Surrogate-model predictions

Q: What does ML-estimated HSE06 hybrid DFT give for a complex of a Sc atom occupying a Hf lattice site and a N atom occupying an O lattice site (Sc_Hf–N_O) in monoclinic hafnia [P21/c] (remark: shallow levels aren't counted)?
A: The transition level below conduction band (+2/+1) is 4.01 eV.

Q: What does ML-predicted HSE06 hybrid DFT give for a complex of a Sr atom occupying a Zr lattice site and an Ag atom occupying a Hf lattice site (Sr_Zr–Ag_Hf) in monoclinic ordered Hf0.5Zr0.5O2 [Pc] (ordered mixed crystal) (remark: shallow levels aren't counted)?
A: The transition level below conduction band (-3/-4) is 3.46 eV.

Task: estimate the ML-predicted HSE06 hybrid DFT result for a complex of a P atom occupying a N lattice site and an Ag atom occupying a Si lattice site (P_N–Ag_Si) in β-silicon nitride (remark: shallow levels aren't counted).
Answer: transition level below conduction band (+1/0) 4.24 eV

Q: What does ML-predicted HSE06 hybrid DFT give for B on Ga's site next to interstitial Ga in beta-Ga2O3 [C2/m] (remark: shallow levels aren't counted)?
A: The transition level below conduction band (+3/+1) is 0.8 eV.

Q: What does surrogate HSE06 hybrid DFT give for a complex of interstitial Cu and a Zn atom occupying a Si lattice site (Cu_i–Zn_Si) in quartz (silica) [P3221] (remark: shallow levels aren't counted)?
A: The transition level below conduction band (0/-1) is 5.26 eV.

Task: estimate the estimated HSE06 hybrid DFT result for a complex of a vacancy on the Al sublattice and a Fe atom occupying an Al lattice site (V_Al–Fe_Al) in α-aluminum oxide [R-3c] (remark: shallow levels aren't counted).
Answer: transition level below conduction band (-3/-4) 2.5 eV

Q: What does ML-HSE06 hybrid DFT give for a complex of a Zn antisite on the Ga site and a Ca atom occupying an In lattice site (Zn_Ga–Ca_In) in monoclinic IGZO (InGaZnO4) [P2/m] (ordered mixed crystal) (remark: shallow levels aren't counted)?
A: The transition level below conduction band (0/-1) is 2.45 eV.